Machine-learning estimates, not calculations

| formula | method | separation work [J m⁻²] |
|---|---|---|
| cubic MgAu (111)/hexagonal Hf5Si3 (0001) interface | estimated r2SCAN+rVV10 | 3.54 |
| bcc Na (100)/bcc Nb (110) interface | estimated r2SCAN+rVV10 | 1.04 |